ML-r2SCAN+D3 predicts that amorphous Ga0.11Ge0.36Sb0.12Te0.41 (remark: a learned potential made the glass) has a formation energy of 0.0 eV/atom. ML-r2SCAN+rVV10 predicts that a film of CuZn (110) on scheelite-structured SrMoO4 (112) (remark: this method failed a lab check) has a work of separation of 0.6 J/m².